Machine-learning estimates, not calculations

Crystal & Method & Remark & Work of separation [J/m²] \\
\hline
MoSi$_{2}$(001)/Bi$_{2}$Ir$_{2}$O$_{7}$(100) & ML-predicted r2SCAN+rVV10 & - & 2.29 \\
Nb(110)/Ti$_{3}$AlN(110) & ML-predicted r2SCAN+rVV10 & - & 4.2 \\
LaPb$_{3}$(111)/hexagonal MoTe$_{2}$(0001) & ML-predicted r2SCAN+rVV10 & this method failed a lab check: work of separation & 0.52 \\
Pd(111)/ZnSe(111)A & ML-predicted r2SCAN+rVV10 & this method failed a lab check: work of separation & 1.4 \\
Hf$_{5}$Te$_{4}$(110)/Sn(100) & ML-predicted r2SCAN+rVV10 & - & 1.07 \\
CdGeAs$_{2}$(101)/RuSb$_{2}$(010) & ML-predicted r2SCAN+rVV10 & - & 1.04 \\
N-ended Ta$_{2}$N(0001) covered by Sr(001) & ML-predicted r2SCAN+rVV10 & this method has passed no lab check, and failed one on pairs that react & 1.84 \\
Ta$_{4}$AlC$_{3}$(0001)/Sr$_{2}$Si(010) & ML-predicted r2SCAN+rVV10 & this method failed a lab check: work of separation & 2.3 \\
TaIr$_{3}$(111)/Ac(111) & ML-predicted r2SCAN+rVV10 & - & 3.46 \\
CaAgAs(10-10)/KCuO$_{2}$(010) & ML-predicted r2SCAN+rVV10 & - & 1.34 \\
Cu(111)/Cs$_{2}$SnCl$_{6}$(111) & ML-predicted r2SCAN+rVV10 & this method failed a lab check: work of separation & 0.65 \\
cubic C(100)/Ar(110) & ML-predicted r2SCAN+rVV10 & - & 0.4 \\
YB$_{12}$(111)/YIr$_{2}$(111) & ML-predicted r2SCAN+rVV10 & - & 5.78 \\
Zr$_{2}$InN(10-10)/Y$_{3}$TaO$_{7}$(110) & ML-predicted r2SCAN+rVV10 & this method failed a lab check: work of separation & 1.39 \\
HgF$_{2}$(110)/SrSnO$_{3}$(010) & ML-predicted r2SCAN+rVV10 & - & 1.63 \\
C2/m CoGe(001) on P-6m2 ZrTe(10-10) & ML-predicted r2SCAN+rVV10 & - & 1.84 \\
Mo$_{2}$C(101)/Pt$_{3}$Te$_{4}$(0001) & ML-predicted r2SCAN+rVV10 & - & 2.12 \\
rutile-structured TiO$_{2}$(101) covered by Hf(0001) & ML-predicted r2SCAN+rVV10 & this method failed a lab check: a work of adhesion's change between two substrates & 3.04 \\
PtGe$_{2}$(010)/Ni$_{2}$Ge(101) & ML-predicted r2SCAN+rVV10 & - & 2.47 \\
fcc Co(111)/ZrSiS(001) & ML-predicted r2SCAN+rVV10 & - & 1.83 \\
F-43m ZnS(110) on P-3m1 SnSe2(0001) & ML-predicted r2SCAN+rVV10 & - & 0.21 \\
Im-3m W(100) on P4/nmm BaZrN2(001) & ML-predicted r2SCAN+rVV10 & this method failed a lab check: work of separation & 1.59 \\
Cmcm ZrSi2(021) on Immm V3B4(001) & ML-predicted r2SCAN+rVV10 & - & 4.19 \\
La$_{10}$Si$_{8}$O$_{3}$(10-10)/SrMnO$_{3}$(111) & ML-predicted r2SCAN+rVV10 & this method failed a lab check: work of separation & 2.78 \\
Sc-ended ScB$_{2}$(0001) covered by Ag(001) & ML-predicted r2SCAN+rVV10 & this method has passed no lab check, and failed one on pairs that react & 2.84 \\
GaSb(110)/Sc$_{2}$S$_{3}$(001) & ML-predicted r2SCAN+rVV10 & - & 0.41 \\
ScAlO$_{3}$(110)/MgS(100) & ML-predicted r2SCAN+rVV10 & - & 0.69 \\
CaMg$_{2}$As$_{2}$(10-11)/KErTe$_{2}$(10-11) & ML-predicted r2SCAN+rVV10 & - & 0.54 \\
Zr(0001)/ZnSiO$_{3}$(110) & ML-predicted r2SCAN+rVV10 & this method failed a lab check: work of separation & 2.6 \\
Co$_{2}$FeAl(100)/Ba$_{3}$Nb$_{2}$O$_{8}$(01-12) & ML-predicted r2SCAN+rVV10 & this method failed a lab check: work of separation & 0.95 \\
ScSb(100)/Ta$_{2}$B(001) & ML-predicted r2SCAN+rVV10 & - & 3.31 \\
V(110)/CuS$_{2}$(100) & ML-predicted r2SCAN+rVV10 & - & 5.01 \\